Values estimated by a neural network for real and hypothetical materials:

Ac2NiMnO6 in P21/c
functional: ML-HSE06
refractive index: 2.38

Zn4MnSc in I4/mmm
functional: ML-r2SCAN
Young's modulus: 108 GPa